- interface of AlP0.1875As0.8125 with Ga0.25Al0.75As, coherently strained to (001)-oriented Si0.03125Ge0.96875: ML-HSE06 with spin–orbit coupling (remark: this method failed a lab check) electron barrier from the first layer into the second 0.2 eV
- interface of Ga0.5625In0.4375As with Al0.1875In0.8125As, coherently strained to (001)-oriented InP: ML-HSE06 with spin–orbit coupling (remark: this method failed a lab check) electron barrier from the first layer into the second 0.1 eV
- interface of In0.6875Ga0.3125As0.5P0.5 with In0.25Ga0.75As0.625P0.375, coherently strained to (110)-oriented InP: ML-HSE06 with spin–orbit coupling (remark: this method failed a lab check) electron barrier from the first layer into the second 0.0 eV
- interface of In0.125Al0.875As0.625Sb0.375 with In0.125Al0.5625Ga0.3125Sb, coherently strained to (001)-oriented GaSb: ML-HSE06 with spin–orbit coupling (remark: this method failed a lab check) electron barrier from the first layer into the second 0.3 eV
- interface of Ga0.5In0.5Sb with AlAs, coherently strained to (001)-oriented InAs: ML-HSE06 with spin–orbit coupling (remark: this method failed a lab check) electron barrier from the first layer into the second -0.1 eV
- interface of InAs with GaAs0.5P0.375Sb0.125, coherently strained to (110)-oriented InP: ML-HSE06 with spin–orbit coupling (remark: this method failed a lab check) electron barrier from the first layer into the second 0.3 eV
- interface of In0.0625Al0.875Ga0.0625N with ZnO, coherently strained to (10−10)-oriented ZnO: ML-HSE06 with spin–orbit coupling (remark: this method failed a lab check) electron barrier from the first layer into the second -1.0 eV
- interface of In0.8125Al0.1875As0.625Sb0.375 with Al0.125In0.875As, coherently strained to (001)-oriented GaSb: ML-HSE06 with spin–orbit coupling (remark: this method failed a lab check) electron barrier from the first layer into the second -0.2 eV
- interface of GaSb with In0.6875Al0.3125As0.5P0.5, coherently strained to (001)-oriented GaAs: ML-HSE06 with spin–orbit coupling (remark: this method failed a lab check) electron barrier from the first layer into the second -0.1 eV
- interface of MgS with Ga0.9375Al0.0625As, coherently strained to (110)-oriented GaAs: ML-HSE06 with spin–orbit coupling (remark: this method failed a lab check) electron barrier from the first layer into the second -0.5 eV
- interface of Ga0.3125In0.6875As with GaSb0.6875As0.3125, coherently strained to (001)-oriented InP: ML-HSE06 with spin–orbit coupling (remark: this method failed a lab check) electron barrier from the first layer into the second 0.7 eV
- interface of ZnTe0.8125S0.1875 with Al0.0625Ga0.9375As0.4375Sb0.5625, coherently strained to (110)-oriented AlAs: ML-HSE06 with spin–orbit coupling (remark: this method failed a lab check) electron barrier from the first layer into the second -0.3 eV
- interface of Ga0.4375Al0.5625As with Si0.78125Ge0.15625Sn0.0625, coherently strained to (110)-oriented GaAs: ML-HSE06 with spin–orbit coupling (remark: this method failed a lab check) electron barrier from the first layer into the second -0.5 eV
- interface of Al0.5625In0.4375As with ZnSe, coherently strained to (001)-oriented InP: ML-HSE06 with spin–orbit coupling (remark: this method failed a lab check) electron barrier from the first layer into the second -0.1 eV
- interface of Ge0.96875Si0.03125 with Sn, coherently strained to (001)-oriented Si0.625Ge0.375: ML-HSE06 with spin–orbit coupling (remark: this method failed a lab check) electron barrier from the first layer into the second -0.2 eV
- interface of Cd0.8125Zn0.1875Se with Zn0.375Mg0.625Se0.875Te0.125, coherently strained to (001)-oriented InP: ML-HSE06 with spin–orbit coupling (remark: this method failed a lab check) electron barrier from the first layer into the second 0.9 eV
- interface of Si0.59375Ge0.28125Sn0.125 with Ge0.125Si0.875, coherently strained to (001)-oriented GaAs: ML-HSE06 with spin–orbit coupling (remark: this method failed a lab check) electron barrier from the first layer into the second -0.4 eV
- interface of Al0.5In0.5As with In0.5Al0.5As0.625Sb0.375, coherently strained to (001)-oriented GaSb: ML-HSE06 with spin–orbit coupling (remark: this method failed a lab check) electron barrier from the first layer into the second 0.2 eV
- interface of Hg0.5625Cd0.4375S0.75Se0.25 with Hg0.375Zn0.625S0.5Te0.5, coherently strained to (001)-oriented InP: ML-HSE06 with spin–orbit coupling (remark: this method failed a lab check) electron barrier from the first layer into the second 0.8 eV
- interface of In0.6875Al0.3125As0.1875P0.8125 with Al0.25In0.75As, coherently strained to (001)-oriented InP: ML-HSE06 with spin–orbit coupling (remark: this method failed a lab check) electron barrier from the first layer into the second -0.4 eV
- interface of InAs with Mg0.3125Hg0.6875S, coherently strained to (001)-oriented In0.5Al0.5Sb: ML-HSE06 with spin–orbit coupling (remark: this method failed a lab check) electron barrier from the first layer into the second 0.1 eV
- In0.8125Ga0.1875As0.8125Sb0.1875/In0.6875Al0.3125As on InAs(001): ML-HSE06 with spin–orbit coupling (remark: this method failed a lab check) electron barrier from the first layer into the second 0.3 eV
- In0.125Ga0.875As/ZnTe on InP(001): ML-HSE06 with spin–orbit coupling (remark: this method failed a lab check) electron barrier from the first layer into the second 1.3 eV
- interface of In0.25Al0.25Ga0.5As with In0.875Al0.125As0.625Sb0.375, coherently strained to (110)-oriented InAs: ML-HSE06 with spin–orbit coupling (remark: this method failed a lab check) electron barrier from the first layer into the second 0.2 eV